Crystal	Symmetry	System	Method	Remark	Result
GaAl2N3	No. 9	copper replacing gallium (Cu_Ga), in the growth that favours it most	ML-r2SCAN with HSE06 band edges	further charges may be stable	formation energy with the Fermi level at midgap 3.8 eV
Y2O3	No. 206	oxygen vacancy (V_O), in the growth that favours it most	ML-r2SCAN with HSE06 band edges	further charges may be stable	formation energy with the Fermi level at midgap -1.1 eV
WMoS4	No. 38	phosphorus replacing tungsten (P_W), in the growth that favours it most	ML-r2SCAN+rVV10 with HSE06 band edges	further charges may be stable	formation energy with the Fermi level at midgap 2.5 eV
Ti2Pt2FeSi	Pm	Ti vacancy, in the growth that favours it most	ML-r2SCAN with HSE06 band edges	further charges may be stable	formation energy with the Fermi level at midgap 1.5 eV
V2O3(SeO3)2	No. 14	boron replacing vanadium (B_V), in the growth that favours it most	ML-r2SCAN+rVV10 with HSE06 band edges	further charges may be stable	formation energy with the Fermi level at midgap 2.8 eV
kesterite Cu2MgSnSe4	-	lithium replacing magnesium (Li_Mg), in the growth that favours it most	ML-r2SCAN with HSE06 band edges	further charges may be stable	formation energy with the Fermi level at midgap 0.3 eV
sillenite-type Bi12GeO20	-	oxygen self-interstitial (O_i), in the growth that favours it most	ML-r2SCAN with HSE06 band edges	further charges may be stable	formation energy with the Fermi level at midgap 1.7 eV
Cd3Te2S	P3m1	Cl on S's site	an ML model of the study of a defect (r2SCAN+rVV10, against HSE06's band edges)	further charges may be stable	defect formation energy at mid-gap under the most favorable growth conditions 0.2 eV
CdS	No. 186	interstitial hydrogen (H_i), in the growth that favours it most	ML-r2SCAN with HSE06 band edges	further charges may be stable	formation energy with the Fermi level at midgap 1.2 eV
ZnCdSi2N4	I-4	Cd vacancy, in the growth that favours it most	ML-r2SCAN with HSE06 band edges	further charges may be stable	formation energy with the Fermi level at midgap 3.6 eV
K2AgP	No. 63	silicon replacing phosphorus (Si_P), in the growth that favours it most	ML-r2SCAN+rVV10 with HSE06 band edges	further charges may be stable	formation energy with the Fermi level at midgap 1.2 eV
LiY3GeS7	No. 62	germanium antisite on the lithium site (Ge_Li), in the growth that favours it most	ML-r2SCAN+rVV10 with HSE06 band edges	further charges may be stable	formation energy with the Fermi level at midgap 0.7 eV
Cu2ZnSnSeS3	No. 1	oxygen replacing sulfur (O_S), in the growth that favours it most	ML-r2SCAN with HSE06 band edges	further charges may be stable	formation energy with the Fermi level at midgap 0.9 eV
KHSe	Cmcm	H on K's site, in the growth that favours it most	ML-r2SCAN+rVV10 with HSE06 band edges	further charges may be stable	formation energy with the Fermi level at midgap 1.3 eV
Sb16Se21S3	No. 2	copper replacing antimony (Cu_Sb)	an ML model of the study of a defect (r2SCAN+rVV10, against HSE06's band edges, with one trapped carrier's self-interaction removed)	further charges may be stable	defect formation energy at mid-gap under the most favorable growth conditions 0.5 eV
Cu2CdSiS4	No. 31	interstitial hydrogen (H_i)	an ML model of the study of a defect (r2SCAN+rVV10, against HSE06's band edges)	further charges may be stable	defect formation energy at mid-gap under the most favorable growth conditions 2.0 eV
Cu2Al2TeS3	No. 5	chromium replacing copper (Cr_Cu), in the growth that favours it most	ML-r2SCAN with HSE06 band edges	further charges may be stable	formation energy with the Fermi level at midgap 1.2 eV
RhP2	No. 14	oxygen replacing phosphorus (O_P), in the growth that favours it most	ML-r2SCAN with HSE06 band edges	further charges may be stable	formation energy with the Fermi level at midgap 1.7 eV
LaInGeTe4	No. 4	lanthanum antisite on the indium site (La_In), in the growth that favours it most	ML-r2SCAN+rVV10 with HSE06 band edges	further charges may be stable	formation energy with the Fermi level at midgap 1.0 eV
BaGeWO6	No. 188	silicon replacing oxygen (Si_O), in the growth that favours it most	ML-r2SCAN with HSE06 band edges	further charges may be stable	formation energy with the Fermi level at midgap 2.9 eV
Cu2WS4	I-42m	Nb on W's site, in the growth that favours it most	ML-r2SCAN+rVV10 with HSE06 band edges	further charges may be stable	formation energy with the Fermi level at midgap 0.3 eV
Ga2SnTe	No. 122	selenium replacing gallium (Se_Ga)	an ML model of the study of a defect (r2SCAN, against HSE06's band edges)	further charges may be stable	defect formation energy at mid-gap under the most favorable growth conditions 2.3 eV
SiC	No. 156	boron replacing silicon (B_Si)	an ML model of the study of a defect (r2SCAN, against HSE06's band edges)	further charges may be stable	defect formation energy at mid-gap under the most favorable growth conditions 1.5 eV
In2O3	Ia-3	interstitial Cl	an ML model of the study of a defect (r2SCAN, against HSE06's band edges)	further charges may be stable	defect formation energy at mid-gap under the most favorable growth conditions 4.5 eV